TlBOSe [P4/nmm] was studied in ML-r²SCAN shifted to the HSE06 gap + spin-orbit coupling, where its ideal PCE at 0.5 μm absorber thickness (direct transitions only) equals 18.0 %.
monoclinic Tl2LaBiTe4 [P2/m] was studied in ML-r²SCAN shifted to the HSE06 gap + spin-orbit coupling, where its ideal PCE at 0.5 μm absorber thickness (direct transitions only) equals 5.8 %.
Within ML-r²SCAN shifted to the HSE06 gap, orthorhombic CsLaZr2O6 [Imm2] is found to have an ideal PCE at 0.5 μm absorber thickness (direct transitions only) of 0.1 %.
Within ML-r²SCAN shifted to the HSE06 gap, monoclinic MgZn2(SbO4)2 [P2_1/c] is found to have an ideal PCE at 0.5 μm absorber thickness (direct transitions only) of 0.9 %.
Within ML-r²SCAN+rVV10 shifted to the HSE06 gap, C13H10Cl2N2O [C2/c] is found to have an ideal PCE at 0.5 μm absorber thickness (direct transitions only) of 0.0 %.
Within ML-r²SCAN+U shifted to the HSE06 gap, tetragonal chromium tantalate [P4_2/n] is found to have an ideal PCE at 0.5 μm absorber thickness (direct transitions only) of 0.3 %.
tetragonal SrMgZn2O4 [I-42m] was studied in ML-r²SCAN shifted to the HSE06 gap, where its ideal PCE at 0.5 μm absorber thickness (direct transitions only) equals 1.1 %.
Within ML-r²SCAN shifted to the HSE06 gap, Be2B6O11 [P-1] is found to have an ideal PCE at 0.5 μm absorber thickness (direct transitions only) of 0.0 %.
cubic Sc12GeO20 [I23] was studied in ML-r²SCAN shifted to the HSE06 gap, where its ideal PCE at 0.5 μm absorber thickness (direct transitions only) equals 0.0 %.
triclinic C22H18CuN10O14Te4 [P-1] was studied in ML-r²SCAN+rVV10 shifted to the HSE06 gap, where its ideal PCE at 0.5 μm absorber thickness (direct transitions only) equals 2.4 %.
Within ML-r²SCAN shifted to the HSE06 gap + spin-orbit coupling, Cs3Sr6Li3Si2Bi6P4 [P-1] is found to have an ideal PCE at 0.5 μm absorber thickness (direct transitions only) of 12.5 %.
triclinic K4FeO4 [P-1] was studied in ML-r²SCAN+U shifted to the HSE06 gap, where its ideal PCE at 0.5 μm absorber thickness (direct transitions only) equals 7.1 %.
hexagonal K6CdTe4 [P6_3mc] was studied in ML-r²SCAN shifted to the HSE06 gap, where its ideal PCE at 0.5 μm absorber thickness (direct transitions only) equals 11.3 %.
clinokurchatovite CaMgB2O5 was studied in ML-r²SCAN shifted to the HSE06 gap, where its ideal PCE at 0.5 μm absorber thickness (direct transitions only) equals 0.0 %.
Within ML-r²SCAN+rVV10 shifted to the HSE06 gap, tetragonal Rb2BaCl4 [I-42d] is found to have an ideal PCE at 0.5 μm absorber thickness (direct transitions only) of 0.0 %.
triclinic Cs4Nb2P5Au3O24 [P-1] was studied in ML-r²SCAN shifted to the HSE06 gap, where its ideal PCE at 0.5 μm absorber thickness (direct transitions only) equals 1.2 %.